Crystal, Symmetry, Case, Theory, Remark, Result
Pt5Pd20Cu15Sr2Ba6, C2, -, ML-r²SCAN, -, resistivity ρ at 300 K 30.4 μΩ cm
"melt-quenched amorphous BaTiTaON (15.6 at.% Ba, 12.1 at.% Ti, 11.3 at.% Ta, 46.3 at.% O and 14.6 at.% N)", -, -, ML-r²SCAN, a learned potential made the glass, static relative permittivity 17.1
Be2Pd(102) surface, Pnma, -, ML-r²SCAN, -, work function Φ 4.73 eV
AlSb (110)–HfC interface, -, -, ML-r²SCAN, -, interfacial energy 1.14 J m⁻²
P63/mmc Ti(10-11) on Fm-3m PoO2(111), -, -, ML-r2SCAN+rVV10 with HSE06 band edges, this method failed a lab check, electron Schottky barrier -0.08 eV
HfMoTe2S2, P-3m1, interstitial Li, "an ML model of the study of a defect (r2SCAN+rVV10, against HSE06's band edges)", further charges may be stable, "defect formation energy for a midgap Fermi level, minimized over the allowed atomic chemical potentials 0.28 eV"
stannite Cu2CdSnTe4 (101)/hexagonal Hf (10-11) interface, -, -, ML-r2SCAN+rVV10, this method failed a lab check, ideal work of separation (W_sep) 2.71 J m⁻²
crystalline IrW on amorphous HfSiO4 with 4.5 O/nm² between them, -, -, ML-r²SCAN, a learned potential made the glass, work per unit area to separate the interface without relaxation 1.45 J m⁻²
AgSr/Al2O3, -, -, ML-r²SCAN, a learned potential made the glass; this method failed a lab check, metal gate effective work function 3.28 eV
bcc Cr (110) contact on cubic SrSe (100), -, -, ML-r2SCAN+rVV10 with HSE06 band edges, this method failed a lab check, electron Schottky barrier 0.28 eV
"face-centered cubic Ag (100) contact on orthorhombic K2PtS2 (011), lattice match 2", -, -, ML-r2SCAN+rVV10 with HSE06 band edges, this method failed a lab check, electron Schottky barrier 0.89 eV
amorphous Ta70Sb23Sc7 oxide, -, -, ML-r²SCAN, a learned potential made the glass, predicted energy gap including band tails 3.50 eV